{"compound": "PdPt3S8", "space_group": "R-3m", "system": "(0001) surface, from the bulk band edges", "method": "ML-HSE06", "ionisation energy [eV]": 6.41}